{"formula": "Ag2HgGeTe3Se", "sg": "P21", "xc": "ML-r²SCAN+rVV10", "K_0 [GPa]": 40}
{"formula": "La7YMg3GeN11", "sg": "Cm", "case": "La vacancy", "xc": "ML-HSE", "remark": "further charges may be stable", "(+/0) CTL above the VBM [eV]": 0.4}
{"formula": "amorphous Ge50Si18Sb6S26", "xc": "ML-r²SCAN+rVV10", "remark": "a learned potential made the glass", "E [GPa]": 62}
{"formula": "interface of AlxGa1−xAs (x = 0.5625) with InxGa1−xP (x = 0.625), pseudomorphic on InAs(001)", "xc": "ML-HSE06 with spin–orbit coupling", "remark": "this method failed a lab check", "valence band discontinuity ΔE_v (positive if higher in Al0.5625Ga0.4375As) [eV]": 0.1}
{"formula": "melt-quenched amorphous tellurium-selenium (36 at.% Te and 64 at.% Se)", "xc": "ML-r²SCAN+rVV10", "remark": "a learned potential made the glass", "formation energy [eV/atom]": 0.1}
{"formula": "MgTiN2", "sg": "C2/m", "xc": "ML-r²SCAN", "electron effective mass [m₀]": 0.5}
{"formula": "Au-doped Ru at 700 K", "xc": "ML-r²SCAN", "ΔG_seg (bulk → GB) [eV]": -0.7}
{"formula": "Al0.7Ca0.3O1.35/Si interface", "xc": "ML-r²SCAN with hybrid band edges", "remark": "a learned potential made the glass; this method failed a lab check", "electron injection barrier [eV]": 1.7}
{"formula": "Zn0.375Cd0.625Se/In0.6875Ga0.3125P on GaAs(001)", "xc": "ML-HSE06 with spin–orbit coupling", "remark": "this method failed a lab check", "conduction band discontinuity ΔE_c (positive if higher in In0.6875Ga0.3125P) [eV]": 0.4}
{"formula": "Nb3Au/AlSb (110) Schottky junction", "xc": "ML-r²SCAN", "areal energy density of the interface [J m⁻²]": 0.8}
{"formula": "Rb4Ba3Cr6Ni5O28", "sg": "Cm", "xc": "ML-r²SCAN+U and HSE06", "static ε_r": 9}
{"formula": "Fm-3m TiN(100) on R-3m RbPrSe2(10-14), fit 2", "xc": "ML-r²SCAN+rVV10", "remark": "this method failed a lab check", "W_sep [J m⁻²]": 0.6}
{"formula": "amorphous Ti59S41 oxynitride with 37% N", "xc": "ML-HSE", "remark": "a learned potential made the glass", "predicted bandgap with tail states [eV]": 2.6}
{"formula": "RhZr2Te4", "sg": "C2/m", "case": "(20-1)-oriented surface", "xc": "ML-r²SCAN", "E_surf [J m⁻²]": 0.3}
{"formula": "LaScO3/SrHfO3 on SrTiO3(001)", "xc": "an ML model of a dielectric-dependent hybrid with spin–orbit coupling", "remark": "this method failed a lab check", "conduction band discontinuity ΔE_c (positive if higher in SrHfO3) [eV]": -0.4}
{"formula": "AlTeI", "sg": "Pnma", "xc": "ML-HSE", "predicted E_gap [eV]": 3.1}